# Properties predicted by machine learning

| formula | space group | theory | negative of the ratio of the real to the imaginary part of the permittivity at 633 nm |
|---|---|---|---|
| Ba5SrIn4 | P4/mmm | ML-r2SCAN | 0.7 |
| Bi₇Ag₄As₈ | P2₁/m, monoclinic | ML-r²SCAN+rVV10 | 0.0 |
| MoAu3Zn2 | P4/mmm | ML-r2SCAN | 0.4 |
| Zn₂Mn₄Sc | I4/mmm, tetragonal | ML-r2SCAN | 0.1 |
| Au₃Mg₅Ba | Cmcm, orthorhombic | ML-r2SCAN | 1.1 |
| ZnCaTi | P6̄2m, hexagonal | ML-r2SCAN | 0.4 |
| SiTa₂W | P4/mmm, tetragonal | ML-r2SCAN | 0.0 |
| RhPt₃Cu₃In₂Li₇ | P4mm, tetragonal | ML-r2SCAN | 0.9 |